A fitted model's guesses for known or invented materials (not simulated directly):

With ML-r2SCAN meta-GGA, we obtain for Ga24Pt9Y4(010) in C2/m, #12 a surface energy per unit area of 1.22 J/m².
Calculations on the (001) surface of NaAl5P4Te2 in I-4m2 with ML-r2SCAN meta-GGA yield a surface energy per unit area of 0.46 J/m².